Rough figures, taken from calculations and perturbed at random.

Property: E_bind for (Na_Zn–Zn_i)^{+} formed from Na_Zn^{-} + Zn_i^{2+} (positive if bound); system: Na on Zn's site next to interstitial Zn in wurtzite ZnO (P63mc) (remark: Na_Zn–Zn_i(+1) has rearranged away from the named sites; a level of Na_Zn may be missing); approximate PBE0 value: 2.3 eV.
Our approximate DFT-HSE06 estimate of the E_bind for neutral defects (positive if bound) for the Cl–H complex (Cl_O–H_i) in beta-Ga2O3 (C2/m) is -0.6 eV.
The short answer is that the approximate DFT-HSE06 energy to transfer the dopant from the GaAs interior to the interface for Mn replacing Al or Ga at the interface of Al0.25Ga0.75As grown on GaAs(001) (1.56×10¹⁴ cm⁻²) is about 0.0 eV.
We consider a film of orthorhombic Ba2ZnSb2(010) on rhombohedral Ca2PI(0001), for which the approximate r2SCAN+rVV10 interfacial work of separation is 0.5 J m⁻².
For a system consisting of the AlxGa1−xP (x = 0.5625)/AlAs1−xPx (x = 0.5) heterojunction, (001) orientation, at the in-plane lattice constant of In0.0625Al0.9375P, the approximate HSE06+SOC ΔEv (Al0.5625Ga0.4375P relative to AlAs0.5P0.5) is -0.22 eV.
Approximate r2SCAN+rVV10 with HSE06 band edges ΔEc (GeS relative to Mg3BN3) for orthorhombic GeS(100)/hexagonal Mg3BN3(10-12): about 0.5 eV.
The approximate r2SCAN (Ansatz, unrelaxed) impurity segregation energy from the bulk for Ga-doped a-Ti0.50(Si,Ge)0.50/Si0.5Ge0.5 contact sample 12 (dopant on Si site 2, plane 3, coordination: 2 Ge + 2 Si) is 0.0 eV.
Approximate r2SCAN with HSE06 band edges | Ti5Ge3 in contact with AlN(0001) (remark: this method failed its lab check) | electron barrier height | 2.58 eV
Going by approximate r2SCAN (Ansatz, on VASP's structure, k points: 4), the impurity segregation energy from the bulk for the Al_Si point defect in layer 1 of Si0.5Ge0.5/a-Ti0.33(Si,Ge)0.67 interface sample 2 (site 2, coordination environment: 1 Ti, 2 Ge, 2 Si) should be -0.52 eV.
According to approximate r2SCAN with HSE06 band edges, the hole barrier height for GaNi on amorphous HfO2 (remark: a learned potential made the glass; doubtful) equals 4.12 eV.
The entry for Te in place of N at the interface of AlN on GaN(0001) (2.85×10¹⁴ per cm²) records the approximate DFT-HSE06 impurity energy difference (AlN bulk minus GaN bulk) as about 1.07 eV.
For Hf migration by the interstitial mechanism in GaSb (F-43m, zinc-blende, charge +1, unpaired electrons: 3) (remark: If the spin changes on the way, to 1 unpaired electrons, the barrier in r2SCAN could be as low as 1.19 eV), we find the approximate DFT-r2SCAN Em (3D) to be about 1.73 eV.
Density functional theory with approximate DFT-r2SCAN puts the energy to transfer the dopant from the GaN interior to the interface for Mg in place of Al or Ga at the interface of Al0.25Ga0.75N on GaN(0001) (2.85×10¹⁴ per cm²) at about -0.04 eV.
For Fe migration by the interstitial mechanism in InGaZnO4 (P2/m, ordered crystalline, charge +3, unpaired electrons: 5), the approximate DFT-HSE06 ΔEm ([0 1 0] direction) is 1.21 eV.
Applied to a Σ17(530) grain boundary in Mo, second form, with its roomy atom taken out and its tight atom taken out, approximate r2SCAN (Ansatz, on a learned potential's structure, mesh ang: 45) gives the energy of segregation per defect as about -2.86 eV.
For a system consisting of the C–F complex (C_O–F_O) in HfO2 (Pca2_1), the approximate DFT-HSE06 metastable (3-/2-) charge transition level below the CBM is 0.76 eV.
